HfMoFe [Imma], (101) surface / ML-r2SCAN meta-GGA / work function: 3.25 eV